At the ML-r2SCAN shifted to the HSE06 gap level, BaCu2P2S6 (P-1) shows a double refraction at long wavelengths of 0.244.

At the ML-r2SCAN+rVV10 shifted to the HSE06 gap level, trigonal Cs₂HfAs₂S₆ (P-3) shows a double refraction at long wavelengths of 0.32.